Ag1 K3 Mg1 O6 Te1 [No. 5] was studied in ML-r2SCAN, where its bulk modulus B0 equals 78 GPa.